Rough figures, taken from calculations and perturbed at random.

In this work, the E(+5/+4) - E_VBM for the carbon-fluorine pair (CO–FO) in monoclinic hafnia (No. 14) (remark: C_O–F_O(+5) may not be converged) at the approximate DFT-r2SCAN level is about 0.83 eV.
Estimated E(+1/−1) - E_VBM for Ba on Hf's site next to interstitial Li in monoclinic HfO2 (P21/c) (remark: the host may rearrange around Ba_Hf–Li_i(+1)) (approximate PBE0): about 1.4 eV.
According to approximate DFT-HSE06, the E(0/−1) - E_VBM for the silicon-vacancy pair (SiIn–VIn) in InP (indium phosphide) (remark: Si_In–v_In can rearrange into a lower defect) equals 0.50 eV.
Approximate DFT-HSE06 | Ti on Ga's site next to interstitial O in β-Ga2O3 (C2/m) | E(+1/−1) - E_VBM | 2.4 eV
Within the approximate PBE0 approximation, the E(+1/−1) - E_VBM for the fluorine-vacancy pair (FO–VHf) in hafnon (hafnium silicate) (remark: the host may rearrange around F_O–v_Hf(+1)) takes the value about 1.83 eV.
Approximate DFT-r2SCAN predicts the E(+3/+2) - E_VBM for the nitrogen-nitrogen pair (NO–NO) in theta-aluminum oxide to be about 0.3 eV.
At the approximate DFT-r2SCAN level, the E(0/−2) - E_VBM for the sulfur-vacancy pair (SO–VSi) in alpha-quartz silica (No. 154) is 5.39 eV.
For the aluminum-carbon pair (AlGa–CN) in GaN (gallium nitride), approximate DFT-HSE06 gives the E(+3/0) - E_VBM as -0.1 eV.
Property: E(0/−1) - E_VBM; system: Si on Zr's site next to Ti on Zr's site in monoclinic ZrO2 (P21/c); approximate PBE0 value: 3.5 eV.
Within the approximate PBE0 approximation, the E(0/−2) - E_VBM for the nitrogen-nitrogen pair (NO–NO) in rhombohedral LAO takes the value about 3.09 eV.
With the approximate DFT-r2SCAN functional, the E(+1/0) - E_VBM for Al on B's site next to C on B's site in h-BN (P63/mmc) works out to 3.65 eV.
Evaluating the E(+1/0) - E_VBM for magnesium incorporated on the hafnium sublattice (MgHf) in baddeleyite-type hafnia (remark: the host may rearrange around Mg_Hf(+1)) with approximate PBE0 gives 0.71 eV.
As for C on O's site next to Ca on Hf's site in monoclinic HfO2 (P21/c) (remark: the host may rearrange around C_O–Ca_Hf(+4)), the E(+4/+2) - E_VBM with approximate PBE0 comes out at 2.7 eV.
Here the E(+1/−1) - E_VBM for the titanium-vacancy pair (TiHf–VO) in ferroelectric orthorhombic hafnia is given by approximate DFT-HSE06 as 4.4 eV.
For the E(−1/−2) - E_VBM for the silicon-vacancy pair (SiAl–VAl) in theta-aluminum oxide (remark: the host may rearrange around Si_Al–v_Al(-1)), the approximate DFT-HSE06 value is 2.15 eV.
Checked the approximate PBE0 E(+3/+1) - E_VBM for the aluminum-nitrogen pair (AlGa–NO) in beta-gallium(III) oxide (No. 12) (remark: Al_Ga–N_O(+3) has rearranged away from the named sites) and got about 0.84 eV.
Going by approximate PBE0, the E(0/−1) - E_VBM for the carbon-tungsten pair (CO–WHf) in monoclinic ordered Hf0.5Zr0.5O2 (No. 7, an ordered alloy) should be about 4.2 eV.
